Estimated by a model fitted to DFT

TiAl(101) bonded to orthorhombic perovskite-type LaInO3(100) by estimated r2SCAN+rVV10 (remark: this method failed a lab check: a work of adhesion's change between two substrates) => work of separation 2.73 J/m²
Rb2CaH4(001) grown on tetragonal BaTiO3(100) by estimated r2SCAN+rVV10 => work of separation 0.72 J/m²
TaIrTe4(001) grown on Y3TaO7(110) by estimated r2SCAN+rVV10 (remark: this method failed a lab check: work of separation) => work of separation 0.46 J/m²
PtTe2(0001) grown on PdGe(011) by estimated r2SCAN+rVV10 => work of separation 0.87 J/m²
LiI(110) grown on LiAlGe(110) by estimated r2SCAN+rVV10 => work of separation 0.68 J/m²
MgS(100) grown on BaSrTi2O6(110) [perovskite (100)] by estimated r2SCAN+rVV10 => work of separation 0.57 J/m²
Os(0001) bonded to C40-type VSi2(11−21) by estimated r2SCAN+rVV10 (remark: this method has passed no lab check, and failed one on pairs that react) => work of separation 4.73 J/m²
YPt3(110) grown on CuAl(001) by estimated r2SCAN+rVV10 => work of separation 4.7 J/m²